At the ML-r2SCAN+rVV10 level, trigonal GaInSe2 (P3m1, trigonal) (remark: without LO-TO splitting) shows a highest-frequency Γ mode without LO–TO splitting of 264 cm-1.
At the ML-r2SCAN+U level, monoclinic Al2RbKO4 (P21/m, monoclinic) (remark: without LO-TO splitting) shows a highest-frequency Γ mode without LO–TO splitting of 912 cm-1.
According to ML-r2SCAN+U, triclinic FeSb3V6O24 (P-1, triclinic) (remark: without LO-TO splitting) has a highest-frequency Γ mode without LO–TO splitting of 1037 cm-1.
At the ML-r2SCAN0 level, triclinic AgKSeF6 (P-1, triclinic) (remark: without LO-TO splitting) shows a highest-frequency Γ mode without LO–TO splitting of 587 cm-1.
According to ML-r2SCAN+U, Ca2IrWO6 (P21/c) (remark: without LO-TO splitting) has a highest-frequency Γ mode without LO–TO splitting of 776 cm-1.
At the ML-r²SCAN level, rhombohedral GaAcF6 (R-3m, rhombohedral) (remark: without LO-TO splitting) shows a highest-frequency Γ mode without LO–TO splitting of 576 cm-1.
According to ML-r2SCAN+U, rhombohedral ScGaB2O6 (R-3, rhombohedral) (remark: without LO-TO splitting) has a highest-frequency Γ mode without LO–TO splitting of 1239 cm-1.
At the ML-r²SCAN level, MgCd3S4 (Pm) (remark: without LO-TO splitting) shows a highest-frequency Γ mode without LO–TO splitting of 345 cm-1.
According to ML-r²SCAN, orthorhombic SiNi2 (Immm, orthorhombic) (remark: without LO-TO splitting) has a highest-frequency Γ mode without LO–TO splitting of 386 cm-1.
At the ML-r²SCAN level, triclinic SnFeMg2LiP2O11 (P-1, triclinic) (remark: without LO-TO splitting) shows a highest-frequency Γ mode without LO–TO splitting of 1070 cm-1.
According to ML-r²SCAN, hexagonal Ti6BSe2 (P-62m, hexagonal) (remark: without LO-TO splitting) has a highest-frequency Γ mode without LO–TO splitting of 493 cm-1.
According to ML-r2SCAN+rVV10, rhombohedral MnCuTeS (R3m, rhombohedral) (remark: without LO-TO splitting) has a highest-frequency Γ mode without LO–TO splitting of 314 cm-1.
According to ML-r2SCAN+rVV10, monoclinic SnO2C2N2 (P21, monoclinic) (remark: without LO-TO splitting) has a highest-frequency Γ mode without LO–TO splitting of 2123 cm-1.
According to ML-r2SCAN+U, monoclinic MnNi2O3 (C2/c, monoclinic) (remark: without LO-TO splitting) has a highest-frequency Γ mode without LO–TO splitting of 537 cm-1.
At the ML-r²SCAN level, monoclinic Y2Se3O12 (C2/c, monoclinic) (remark: without LO-TO splitting) shows a highest-frequency Γ mode without LO–TO splitting of 979 cm-1.
According to ML-r²SCAN, orthorhombic Al5V4 (Cmcm, orthorhombic) (remark: without LO-TO splitting) has a highest-frequency Γ mode without LO–TO splitting of 402 cm-1.